Neural-network predictions:

| compound | symmetry | system | method | remark | result |
|---|---|---|---|---|---|
| a-Ti₀.₇₃Nb₀.₁₆Si₀.₁₁O₂.₀₈ | - | - | ML-r²SCAN+rVV10 | a learned potential made the glass | E-modulus 105 GPa |
| RbMgYO₃ | P2₁3, #198 | - | ML-r2SCAN | - | K_0 79 GPa |
| Ba₃AgGe₃O₂F₁₃ | P1̄, #2 | - | ML-evGW0 | - | predicted band gap 6.45 eV |
| Pd₈RhS₈ | Fm3̄m, #225 | - | ML-r2SCAN | - | K_0 127 GPa |
| Zn2WO4 | C2/c | Nb on W's site | ML-r²SCAN with HSE06 band edges | further charges may be stable | acceptor ionization energy (0/−) 0.11 eV |
| Pt | Fm3̄m, #225 | dilute In impurity | ML-r2SCAN | - | solution energy relative to the elemental solute -1.69 eV |
| ordered Ge₀.₁₂₅Sn₀.₈₇₅O₂ | Cmmm, #65 | - | ML-r2SCAN | - | shear modulus of elasticity 102 GPa |
| Pd(001) on VB(111) (CrB structure) | - | - | ML-r²SCAN+rVV10 | this method failed a lab check | work of separation (WoS) 4.58 J/m2 |
| EuCuSi₂ | Cmcm, #63 | (001) slab | ML-r2SCAN | - | E_surf 1.12 J/m2 |
| amorphous Al62Si22B16 oxide | - | - | ML-r²SCAN+rVV10 | a learned potential made the glass | ρ 2.73 g/cm^3 |
| Cu₂ZrSe₃ | C2/m, #12 | bromine dopant on a selenium site (BrSe) | ML-r²SCAN with HSE06 band edges | further charges may be stable | (+/0) charge transition level above the VBM 1.00 eV |
| KCuS | Pnma, #62 | nitrogen dopant on a sulfur site (NS) | ML-HSE06 | further charges may be stable | acceptor ionization energy (0/−) 1.94 eV |
| cubic Cu (111)/cubic BAs (110) | - | - | ML-r²SCAN+rVV10 | this method failed a lab check | work of interfacial separation 2.03 J/m2 |
| face-centered cubic Ag | - | dilute S impurity | ML-r2SCAN | - | solution energy relative to the elemental solute 0.40 eV |
| Ti₃Co₂Cu₆O₁₆ | Pnna, #52 | - | ML-r²SCAN+U | - | effective hole mass 6.8 mₑ |
| Pd₂₄PtRh₂ | P4/nmm, #129 | - | ML-r2SCAN | - | unscreened plasma frequency 5.42 eV |
| Al4PdGa | P4/mcc | (100) surface | ML-r2SCAN | - | E_surf 1.06 J/m2 |
| ScCuGa₄ | P4/mmm, #123 | - | ML-PBEsol | - | electron-phonon resistivity at 300 K 14.1 micro-ohm cm |
| ZnSe/Zn₀.₆₂₅Hg₀.₃₇₅S heterojunction grown on ZnSe(110) | - | - | ML-HSE06 + spin-orbit coupling | this method failed a lab check | valence-band edge of ZnSe above that of Hg₀.₃₇₅Zn₀.₆₂₅S 0.28 eV |
| bilayer CrOBr | - | - | ML-r²SCAN+rVV10 | this method failed a lab check | interlayer separation energy 0.251 J/m2 |
| PtZn on ZnO(0001) | - | - | ML-r²SCAN with HSE06 band edges | this method failed a lab check | n-type Schottky barrier 0.23 eV |
| a-Si₂₉Te₇₁ | - | - | ML-r²SCAN+D3 | a learned potential made the glass | predicted E_g (without band tails) 1.33 eV |
| GaSb/Al₀.₆₂₅Ga₀.₃₇₅As₀.₇₅Sb₀.₂₅ heterojunction grown on GaSb(001) | - | - | ML-HSE06 + spin-orbit coupling | this method failed a lab check | conduction-band edge of Al₀.₆₂₅Ga₀.₃₇₅As₀.₇₅Sb₀.₂₅ above that of GaSb -0.05 eV |
| TaMgGe | P4/nmm, #129 | (102) slab | ML-r2SCAN | - | vacuum work function 4.08 eV |
| Ga₀.₇₅In₀.₂₅N/Ga₀.₆₂₅Al₀.₃₇₅N heterojunction grown on AlN(101̄0) | - | - | ML-HSE06 + spin-orbit coupling | this method failed a lab check | valence-band edge of In₀.₂₅Ga₀.₇₅N above that of Al₀.₃₇₅Ga₀.₆₂₅N 0.65 eV |
| Ca₃Fe₂Pb₃O₁₂ | Ia3̄d, #230 | - | ML-r²SCAN+U | - | electron band mass 0.40 mₑ |
| Y₂TiSb₃ | Immm, #71 | - | ML-PBEsol + spin-orbit coupling | - | electron-phonon resistivity at 300 K 43.4 micro-ohm cm |
| CaMgGaSiAs | P3m1 | - | ML-r2SCAN | - | predicted band gap 0.37 eV |
| Si₂OSe₃ | P4̄n2, #118 | (111) slab, from the bulk band edges | ML-HSE06 | - | ionization potential (IP) 6.72 eV |
| a-Mg₀.₆₃Ge₀.₂₅Ga₀.₁₂O₁.₃₁ | - | - | ML-r²SCAN+rVV10 | a learned potential made the glass | formation energy per atom (E_form) -2.45 eV per atom |
| bilayer SiH | - | - | ML-r²SCAN+rVV10 | this method failed a lab check | interlayer separation energy 0.155 J/m2 |
| Sr₀.₅Ba₀.₅HfO₃/SrGe₀.₅Sn₀.₅O₃ heterojunction grown on PbHfO₃(001) | - | - | an ML model of a dielectric-dependent hybrid + spin-orbit coupling | this method failed a lab check | conduction-band edge of SrSn₀.₅Ge₀.₅O₃ above that of Ba₀.₅Sr₀.₅HfO₃ -2.89 eV |